Surrogate-model predictions for materials that may not exist:

According to ML-r²SCAN, Mg2HgCaO4 (space group I-42m) has a hole mass of 2.27 m0.
At the ML-r2SCAN+rVV10 level, Lu(SeH)Se (space group Pmn21) shows a hole mass of 0.60 m0.
At the ML-r2SCAN, without spin-orbit coupling, averaged at 300 K level, Li2BaSiO4 (space group I4/mmm) shows a direction-averaged hole mass of 2.30 m0.
At the ML-HSE06 with spin-orbit coupling where it matters, averaged at 300 K, over all directions level, Na3In5S9 (space group C2/m) shows an average effective mass of holes with the HSE06 hybrid functional of 1.18 m0.